Machine-learning estimates, not calculations

ML-estimated HSE06 predicts that the (Mg$_\text{In}$–Ti$_\text{Ga}$) defect complex in monoclinic IGZO (InGaZnO$_{4}$) (No. 10) (ordered mixed crystal) has an E$_{b}$ for (Mg$_\text{In}$-Ti$_\text{Ga}$)$^{+}$ formed from Mg$_\text{In}^{0}$ + Ti$_\text{Ga}^{+}$ (isolated defects minus complex) of 0.06 eV.
ML-predicted HSE06 predicts that the (Fe$_\text{Zr}$–W$_\text{Zr}$) defect complex in zircon (ZrSiO$_{4}$) has an E$_{b}$ for neutral defects (isolated defects minus complex) of 3 eV.
ML-HSE06 predicts that the (Si$_\text{Hf}$–Ni$_\text{i}$) defect complex in baddeleyite-type hafnia has an E$_{b}$ for Fermi energy at the conduction band edge (isolated defects minus complex) of 0.89 eV.
estimated HSE06 predicts that Ag migration by the interstitial mechanism in AlN (P63mc) (wurtzite, charge 0) has a migration barrier of 0.69 eV.
ML-estimated HSE06 gives the complex formed by an O interstitial and a vanadium interstitial in monoclinic gallium(III) oxide an E$_{b}$ for Fermi level at the host's own trapped hole's level (isolated defects minus complex) of -0.67 eV.
surrogate HSE06 gives Ca on Sr's site next to Se on O's site in tetragonal SrTiO3 (I4/mcm) an E$_{b}$ for (Ca$_\text{Sr}$-Se$_\text{O}$)$^{6+}$ formed from Ca$_\text{Sr}^{0}$ + Se$_\text{O}^{6+}$ (isolated defects minus complex) of 0.28 eV.
ML-predicted HSE06 predicts that the (Y$_\text{Si}$–Zr$_\text{Si}$) defect complex in β-silicon nitride (No. 176) (remark: shallow levels aren't counted) has a (0/−) level relative to the valence band maximum of 0.99 eV.
ML-estimated HSE06 predicts that interstitial C next to interstitial O in alpha-quartz GeO2 (P3121) has an E$_{b}$ for Fermi energy at mid-gap (isolated defects minus complex) of 2.84 eV.
ML-estimated r²SCAN predicts that Te migration by the vacancy mechanism in HfSiO4 (I41/amd) (zircon-type, on O's site, paired with a vacancy of O, charge 0) has a migration barrier of 4.2 eV.
surrogate HSE06 gives the (K$_\text{Al}$–H$_\text{i}$) defect complex in alpha-aluminum oxide (remark: shallow levels aren't counted) a (2+/+) level relative to the valence band maximum of 0.37 eV.
ML-estimated HSE06 predicts that the (V$_\text{C}$–F$_\text{i}$) defect complex in zinc-blende silicon carbide has an E$_{b}$ for (V$_\text{C}$-F$_\text{i}$)$^{3+}$ formed from V$_\text{C}^{2+}$ + F$_\text{i}^{+}$ (isolated defects minus complex) of 1.66 eV.
ML-predicted HSE06 predicts that N on O's site next to Ta on Y's site in cubic Y2O3 (Ia-3) (remark: shallow levels aren't counted) has a (2+/+) level relative to the valence band maximum of 1.46 eV.
ML-estimated r²SCAN gives interstitial Sb diffusion in wurtzite beryllium oxide (No. 186) (5+ charge state) a migration barrier of 4.18 eV.
ML-estimated HSE06 gives the (S$_\text{P}$–K$_\text{i}$) defect complex in cubic indium phosphide (No. 216) an E$_{b}$ for neutral defects (isolated defects minus complex) of -0.35 eV.
estimated HSE06 gives Sn on Si's site next to a vacancy of Si in α-quartz SiO2 (P3221) an E$_{b}$ for (Sn$_\text{Si}$-V$_\text{Si}$)$^{+}$ formed from Sn$_\text{Si}^{0}$ + V$_\text{Si}^{0}$ + h⁺ (isolated defects minus complex) of 2.55 eV.
surrogate HSE06 predicts that the (Sb$_\text{Zn}$–F$_\text{i}$) defect complex in wurtzite zinc oxide (No. 186) (remark: shallow levels aren't counted) has a (2+/+) level relative to the valence band maximum of 1.87 eV.
ML-estimated r²SCAN predicts that interstitial Bi diffusion in bulk 2H-tungsten diselenide (No. 194) (1+ charge state) has a migration barrier of 1.5 eV.
ML-HSE06 predicts that C on O's site next to Ca on In's site in bixbyite In2O3 (Ia-3) has an E$_{b}$ for (C$_\text{O}$-Ca$_\text{In}$)$^{+}$ formed from C$_\text{O}^{2+}$ + Ca$_\text{In}^{-}$ (isolated defects minus complex) of 1.18 eV.
ML-predicted HSE06 gives interstitial C next to interstitial Na in C (Fd-3m) an E$_{b}$ for Fermi energy at mid-gap (isolated defects minus complex) of 1.63 eV.
estimated HSE06 predicts that the (Ca$_\text{Hf}$–O$_\text{i}$) defect complex in monoclinic ordered Hf$_{0.5}$Zr$_{0.5}$O$_{2}$ (No. 7) (ordered mixed crystal) has an E$_{b}$ for neutral defects (isolated defects minus complex) of 1.46 eV.
surrogate HSE06 predicts that the Br–vacancy pair moving on the Ge sublattice in diamond-cubic germanium (No. 227) (2- charge state) has a migration barrier of 1.17 eV.
ML-HSE06 gives the (Zn$_\text{Mg}$–Na$_\text{i}$) defect complex in cubic magnesium oxide (MgO) (No. 225) an E$_{b}$ for (Zn$_\text{Mg}$-Na$_\text{i}$)$^{2+}$ formed from Zn$_\text{Mg}^{+}$ + Na$_\text{i}^{+}$ (isolated defects minus complex) of -0.2 eV.
ML-predicted HSE06 gives interstitial Pd diffusion in ordered zinc-blende In$_{0.5}$Ga$_{0.5}$As (No. 115) (2+ charge state) a migration barrier of 0.63 eV.
ML-HSE06 predicts that the (As$_\text{Ga}$–Sn$_\text{Ga}$) defect complex in ZB gallium arsenide has an E$_{b}$ for (As$_\text{Ga}$-Sn$_\text{Ga}$)$^{2+}$ formed from As$_\text{Ga}^{+}$ + Sn$_\text{Ga}^{+}$ (isolated defects minus complex) of -0.25 eV.
estimated r²SCAN predicts that the Br–vacancy pair moving on the O sublattice in rhombohedral lithium tantalate (No. 161) (3+ charge state) has a migration barrier of 2 eV.
estimated HSE06 predicts that the (Nb$_\text{Ga}$–O$_\text{i}$) defect complex in cubic gallium phosphide has an E$_{b}$ for (Nb$_\text{Ga}$-O$_\text{i}$)$^{+}$ formed from Nb$_\text{Ga}^{+}$ + O$_\text{i}^{0}$ (isolated defects minus complex) of 0.37 eV.
ML-estimated HSE06 predicts that the (Ba$_\text{B}$–Be$_\text{i}$) defect complex in c-boron nitride has an E$_{b}$ for (Ba$_\text{B}$-Be$_\text{i}$)$^{+}$ formed from Ba$_\text{B}^{-}$ + Be$_\text{i}^{2+}$ (isolated defects minus complex) of 3.37 eV.
ML-estimated HSE06 predicts that Ag on Si's site next to Ag on Si's site in diamond cubic Si (Fd-3m) has an E$_{b}$ for neutral defects (isolated defects minus complex) of 1.71 eV.
estimated HSE06 predicts that the (Si$_\text{Ce}$–W$_\text{Ce}$) defect complex in ceria (cerium dioxide) (No. 225) (remark: shallow levels aren't counted) has a (+/0) level relative to the valence band maximum of 3.13 eV.
ML-estimated HSE06 gives the (O$_\text{N}$–W$_\text{Ga}$) defect complex in wurtzite gallium nitride an E$_{b}$ for neutral defects (isolated defects minus complex) of 0.61 eV.
surrogate HSE06 gives Zr on Al's site next to interstitial H in rhombohedral LaAlO3 (R-3c) an E$_{b}$ for (Zr$_\text{Al}$-H$_\text{i}$)$^{2+}$ formed from Zr$_\text{Al}^{+}$ + H$_\text{i}^{+}$ (isolated defects minus complex) of -0.05 eV.
ML-estimated r²SCAN gives the Hf–vacancy pair moving on the Zn sublattice in zinc-blende ZnSe (No. 216) (2- charge state) a migration barrier of 1.68 eV.